ML-r²SCAN predicts that K2Te4O9 (P21/c) has a hole effective mass of 4.0 mₑ.
ML-HSE06 with spin-orbit coupling where it matters, averaged at 300 K, over all directions gives ZnBe4Mn4P2S6 (Cmc21) (carriers: holes) a HSE06 mean hole effective mass mh* of 1.23 mₑ.
ML-r²SCAN+U predicts that Mo3CeK3P2O17 (Pc) has a hole effective mass of 35 mₑ.
ML-r²SCAN predicts that Pt3Cd3Mn2Sr9O20 (P-1) has a hole effective mass of 7.6 mₑ.
ML-r²SCAN predicts that SbAgO2 (Cmm2) has a hole effective mass of 1.38 mₑ.
ML-r²SCAN+U gives WCu3O6 (R-3) a hole effective mass of 6.8 mₑ.
ML-r²SCAN+rVV10 predicts that MnCeRbSe3 (Cmcm) has a hole effective mass of 31.6 mₑ.
ML-r²SCAN gives PaCsGeO5 (P1) a hole effective mass of 3.4 mₑ.
ML-r²SCAN, averaged at 300 K, over all directions gives YBa2SbO6 (Fm-3m) a ⟨mh*⟩ of 2.29 mₑ.
ML-r²SCAN+rVV10 predicts that GaBa3Sb3 (Cmce) has a hole effective mass of 0.57 mₑ.
ML-r²SCAN+rVV10 gives AlLi2BS4 (I-4) a hole effective mass of 1.00 mₑ.
ML-r²SCAN gives Y2Ru2O7 (Fd-3m) a hole effective mass of 2.19 mₑ.
ML-r²SCAN+rVV10 predicts that Cd2SrRb2Te4 (Pbca) has a hole effective mass of 1.01 mₑ.
ML-r²SCAN gives OsBa3NaO6 (R-3c) a hole effective mass of 9.1 mₑ.
ML-r²SCAN+U predicts that Mn5Sr6O15 (R32) has a hole effective mass of 21.6 mₑ.
ML-r²SCAN+U predicts that PdFeZnF6 (C2) has a hole effective mass of 21.3 mₑ.